Rough figures, taken from calculations and perturbed at random

According to approximate hybrid DFT (HSE06), Ge on Al's site next to interstitial O in α-Al2O3 (R-3c) has a binding energy (energy cost of separating the pair) for Ge_Al• + O_i• ⇌ (Ge_Al–O_i)•• of -0.36 eV.